# Output of a DFT surrogate for materials that may not exist (not calculations)

crystal & space group & theory & result \\
\hline
HgInUCl$_{6}$ & P$\bar{3}$1c, trigonal & ML-r2SCAN + spin-orbit coupling & valence-band spin splitting 0.00 meV \\
C$_{2}$H$_{6}$ClF$_{5}$O$_{4}$ & P$\bar{1}$, triclinic & ML-r2SCAN+rVV10 shifted to the HSE06 gap & direct absorption edge (α = 1 μm⁻¹) 7.70 eV \\